# ML estimates for materials that may not exist

Ba3Al3GeO10 [R3] / ML-r²SCAN / predicted energy band gap 0.84 eV